Crystal	Symmetry	Method	Splitting between the top valence band and the next same-spin band [eV]
NaCrSi2O6	P21/c	ML-r2SCAN+U	0.002
MgMn3CoO8	Cm	ML-r2SCAN+U	0.716
triclinic CoOs(NH₃)₆(SeCN)₆	P1̄, triclinic	ML-r2SCAN+rVV10	0.097
KInNiBr3F3	Pc	ML-r2SCAN+U+rVV10	0.019
orthorhombic Mn₂FeI₆	Imm2, orthorhombic	ML-r2SCAN+U+rVV10	0.022
NiMn3F8	Pm-3m	ML-r2SCAN+U	0.010
Ge2IrO6	P1	ML-r2SCAN+U	0.207
triclinic C₉H₁₀CoO₉	P1̄, triclinic	ML-r2SCAN+U	0.092
monoclinic Li₄USe₄	C2/m, monoclinic	ML-r²SCAN	0.215
monoclinic Cu₅Sc₂O₂(PO₄)₄	C2, monoclinic	ML-r2SCAN+U	0.030
monoclinic OsVP₂O₇	P2₁/c, monoclinic	ML-r2SCAN+U	0.002
monoclinic ZnMo₂O₅	Cc, monoclinic	ML-r²SCAN	0.027
trigonal CdCo₂F₆	P3̄1m, trigonal	ML-r2SCAN+U	0.006
triclinic Ca₃V₂Si₃O₁₂	P1̄, triclinic	ML-r2SCAN+U	0.008
tetragonal Mn₂ZrGe₄O₁₂	P4/nbm, tetragonal	ML-r2SCAN+U	0.002
monoclinic Ra₂NiUO₆	C2/c, monoclinic	ML-r2SCAN+U	0.044
RbEu2Br5	P21/c	ML-r2SCAN+rVV10	0.000
monoclinic K₁₀Fe₅Ge₂Bi₃O₂₀	Cm, monoclinic	ML-r2SCAN+U	0.480
Mo3SeS2O12	I-4	ML-r2SCAN+U	0.020
monoclinic Cs₄Np₃Ac₄O₁₇	C2/m, monoclinic	ML-r²SCAN	0.465
tetragonal ZnCo(SO₄)₂	I4̄m2, tetragonal	ML-r2SCAN+U	0.087
triclinic KCo(SeO₄)₂	P1̄, triclinic	ML-r2SCAN+U	0.037
BaRu(AsO4)2	P-3	ML-r²SCAN	0.828
monoclinic Sr₆CaMn₄O₁₃	P2₁, monoclinic	ML-r2SCAN+U	0.001